formula, space group, system, theory, remark, result
Mo3Si2C, P4_132, "paired Si-on-Mo and Mo-on-Si antisites, charge: 0", ML-r2SCAN meta-GGA, -, close anti-site pair energy 2.33 eV
K2Se3 (010) with a LaPb3 (100) overlayer, -, -, ML-r2SCAN+rVV10 with HSE06 band edges, this method failed a lab check, n-type Schottky barrier 0.13 eV
TaCr3B2Mo7, P-4, -, ML-r2SCAN meta-GGA, -, K_0 271 GPa
monoclinic Ba2MgSi2O7, -, "P_Si, under the most favorable growth conditions for the defect", ML-r2SCAN with HSE06 band edges, further charges may be stable, formation energy with the Fermi level at midgap -0.19 eV
GdCo4Cu, P-6m2, (11-21) face, ML-r2SCAN meta-GGA, -, WF 3.89 eV
K (110) deposited on orthorhombic perovskite-type SrHfO3 (001), -, -, ML-r2SCAN+rVV10 with HSE06 band edges, -, n-type Schottky barrier 1.01 eV
AsP5, Cm, V_P, ML-r2SCAN+rVV10 with HSE06 band edges, further charges may be stable, (0/−) acceptor level above the valence band 0.03 eV
AgInTe2 (110)/cubic BN (110) interface, -, -, ML-r2SCAN+rVV10 with HSE06 band edges, -, valence band offset ΔE_v (positive if lower in BN) 2.34 eV